Neural-network predictions for possibly hypothetical materials (not simulated directly).

formula	symmetry	system	method	remark	result
Ra10H5I3Cl2O30	P-1	H migration by the vacancy mechanism, charge: 1, path: the easiest	ML-r2SCAN on a learned potential's paths	-	barrier height for migration 1.12 eV
Cu3Au(111)/ThO2(110) (fluorite structure)	-	-	ML-r2SCAN+rVV10	this method failed a lab check	work of separation W_sep 0.94 J/m^2
Ba2GeTe2Se2	P21/m	Br on Se's site, in the growth that favours it most	ML-r2SCAN+rVV10 with HSE06 band edges	further charges may be stable	defect formation enthalpy with the Fermi energy at midgap 1.06 eV
orthorhombic La4As3S(311) surface	Cmmm	-	ML-r2SCAN meta-GGA	-	work function 2.92 eV
amorphous B0.72N0.28 (2.877 g/cc)	-	-	ML-r2SCAN+rVV10	a learned potential made the glass	ΔEf -0.35 eV/atom
Cu(110) covered by LiPb(11-20), lattice match 2	-	-	ML-r2SCAN+rVV10	this method failed a lab check	work of separation W_sep 1.91 J/m^2
triclinic NiCu2YP2O9(1-10) surface	P-1	-	ML-r2SCAN+U+rVV10	-	ionization potential (IP) 6.12 eV
ZrB2(0001) on top of AlGaAs2(100) [zincblende (110)]	-	-	ML-r2SCAN+rVV10 with HSE06 band edges	this method failed a lab check	Ec − EF at the interface 0.72 eV
H9C11S3I2F	P-1	-	ML-r2SCAN+rVV10	-	electron effective mass 3.3 m_0
tetragonal Zn2Co4N	P4/mmm	-	ML-GGA-PBEsol	-	intrinsic resistivity at 300 K 40.5 μΩ-cm
trigonal Fe3Ca3SbSi2O14	P321	Sn(Fe) defect, in the growth that favours it most	ML-r2SCAN with HSE06 band edges	further charges may be stable	defect formation enthalpy with the Fermi energy at midgap 0.54 eV
Pr3MoO6(LaO3)	P63	neutral Pr vacancy, Pr-rich	ML-r2SCAN meta-GGA	-	energy of formation 12.37 eV
tetragonal GaInCuAgS4	I-4	N(S) defect	an ML model of the study of a defect (r2SCAN+rVV10, against HSE06's band edges)	further charges may be stable	ΔEf of the defect at midgap under optimal growth conditions for its formation 2.71 eV
SiO2/HfO2 (amorphous, oxide dipole layer with Al/Pr = 50/50)	-	-	ML-r2SCAN meta-GGA	a learned potential made the glass; this method failed a lab check; the HfO2 is largely crystalline	gate threshold voltage shift -0.328 V
MgIr2 on a Si(111) substrate	-	-	ML-r2SCAN with HSE06 band edges	this method failed a lab check	Ec − EF at the interface 0.64 eV
CsBaVO4	Pnma	-	ML-r2SCAN meta-GGA	-	electronic contribution to the dielectric constant 3.31